| Formula | Space group | Theory | Result |
|---|---|---|---|
| hexagonal Na3Sr3Bi2Sb(21-31) surface | P-62m, #189 | ML-RPBE | ΔE_C (RPBE) 4.30 eV |
| tetragonal Y2Ru5Al9(103) surface | I4/mmm, #139 | ML-DFT (r2SCAN) | oxygen adsorption energy calculated with the r²SCAN functional -2.34 eV |